Estimates for ideal, clean interfaces

Crystal & Functional & Remark & Result \\
\hline
monoclinic Nb$_2$Se(001)/hexagonal PdTe(10$\bar{1}$0) stack & ML-r²SCAN+rVV10 & - & work of separation (WoS) 0.88 J m⁻² \\
hexagonal Na$_3$Sb(0001)/rhombohedral La$_4$Ti$_3$O$_{12}$(0001) stack & ML-r²SCAN+rVV10 & - & work of separation (WoS) 1.36 J m⁻² \\
tetragonal PrOCl(001)/tetragonal HgI$_2$(001) stack & ML-r²SCAN+rVV10 & - & work of separation (WoS) 0.19 J m⁻² \\
R-3m MoB2(10-14) on Fm-3m Ir2P(100) & ML-r²SCAN+rVV10 & - & work of separation (WoS) 4.88 J m⁻² \\
cubic CuBr(100)/orthorhombic FeP$_2$(101) stack & ML-r²SCAN+rVV10 & - & work of separation (WoS) 0.97 J m⁻² \\
Pm-3m TbMg(100) on P6/mmm YSi2(10-10) & ML-r²SCAN+rVV10 & - & work of separation (WoS) 2.68 J m⁻² \\
tetragonal La$_2$BiO$_2$(103)/cubic TbNiSb(110) stack & ML-r²SCAN+rVV10 & this method failed a lab check: work of separation & work of separation (WoS) 1.37 J m⁻² \\
hexagonal Tb(10$\bar{1}$0)/rhombohedral Zr$_3$O(10$\bar{1}$1) stack & ML-r²SCAN+rVV10 & - & work of separation (WoS) 3.06 J m⁻² \\
Cu (100)/Rb₂PtCl₆ (111) & ML-r²SCAN+rVV10 & this method failed a lab check: work of separation & work of separation (WoS) 0.79 J m⁻² \\
Ru(0001) on Al2O3(100) (β-gallia structure) & ML-r²SCAN+rVV10 & this method failed a lab check: a work of adhesion's change between two substrates & interfacial cleavage energy 0.8 J m⁻² \\
cubic HoRh(110)/orthorhombic Cu$_3$Al(100) stack & ML-r²SCAN+rVV10 & - & work of separation (WoS) 2.91 J m⁻² \\
hexagonal NbGe$_2$(0001)/rhombohedral ZnPdF$_6$(0001) stack & ML-r²SCAN+rVV10 & this method failed a lab check: work of separation & work of separation (WoS) 3.29 J m⁻² \\
Pm-3m Pd3Sn(111) on Fm-3m Pt(110) & ML-r²SCAN+rVV10 & - & work of separation (WoS) 3.33 J m⁻² \\
R-3 MgPdF6(01-12) on Pca21 ZrO2(100) & ML-r²SCAN+rVV10 & - & work of separation (WoS) 1.21 J m⁻² \\
cubic Nb$_3$Au(110)/cubic Mo(100) stack & ML-r²SCAN+rVV10 & - & work of separation (WoS) 4.77 J m⁻² \\
tetragonal NbP(101)/trigonal SnSe$_2$(0001) stack & ML-r²SCAN+rVV10 & this method failed a lab check: work of separation & work of separation (WoS) 1.97 J m⁻² \\
Fm-3m Rb2Te(110) on I-42m Cu2CdSiTe4(001) & ML-r²SCAN+rVV10 & - & work of separation (WoS) 0.39 J m⁻² \\
hexagonal Hf$_2$S(0001)/tetragonal Nb$_3$B$_2$(110) stack & ML-r²SCAN+rVV10 & - & work of separation (WoS) 5.17 J m⁻² \\
cubic YPd$_3$(111)/orthorhombic CaNb$_2$O$_4$(010) stack & ML-r²SCAN+rVV10 & this method failed a lab check: work of separation & work of separation (WoS) 1.46 J m⁻² \\
cubic Li(110)/monoclinic TaAs$_2$(20$\bar{1}$) stack & ML-r²SCAN+rVV10 & - & work of separation (WoS) 2.32 J m⁻² \\
orthorhombic Pd$_7$Se$_4$(100)/hexagonal Re(10$\bar{1}$1) stack & ML-r²SCAN+rVV10 & - & work of separation (WoS) 4.01 J m⁻² \\
tetragonal MgSiAs$_2$(001)/rhombohedral CuAlO$_2$(01$\bar{1}$2) stack & ML-r²SCAN+rVV10 & - & work of separation (WoS) 1.03 J m⁻² \\
trigonal InSiTe$_3$(0001)/cubic BAs(111)B stack & ML-r²SCAN+rVV10 & - & work of separation (WoS) 0.41 J m⁻² \\
tetragonal ZrS(001)/orthorhombic Si$_2$N$_2$O(110) stack & ML-r²SCAN+rVV10 & this method failed a lab check: work of separation & work of separation (WoS) 1.49 J m⁻² \\
P4/mmm FePd(001) on Pnma TcP3(100) & ML-r²SCAN+rVV10 & this method failed a lab check: work of separation & work of separation (WoS) 3.92 J m⁻² \\
MgF₂ (100)/Rb₂PtCl₆ (100) & ML-r²SCAN+rVV10 & - & work of separation (WoS) 0.17 J m⁻² \\
R-3m NaYS2(10-14) on P4/nmm SnO(001) & ML-r²SCAN+rVV10 & - & work of separation (WoS) 0.49 J m⁻² \\
hexagonal WC(10$\bar{1}$0)/trigonal Nd$_2$O$_3$(0001) stack & ML-r²SCAN+rVV10 & this method failed a lab check: work of separation & work of separation (WoS) 1.58 J m⁻² \\
cubic CoAl(110)/hexagonal Co(10$\bar{1}$0) stack & ML-r²SCAN+rVV10 & - & work of separation (WoS) 4.13 J m⁻² \\
K(110) on LaInO3(001) (orthorhombic perovskite structure) & ML-r²SCAN+rVV10 & this method failed a lab check: a work of adhesion's change between two substrates & interfacial cleavage energy 1.04 J m⁻² \\
tetragonal WSi$_2$(110)/trigonal Mg$_4$Ta$_2$O$_9$(0001) stack & ML-r²SCAN+rVV10 & this method failed a lab check: work of separation & work of separation (WoS) 0.89 J m⁻² \\
cubic ScF$_3$(110)/tetragonal InGaAs$_2$(100) [zincblende (110)] stack & ML-r²SCAN+rVV10 & - & work of separation (WoS) 0.68 J m⁻² \\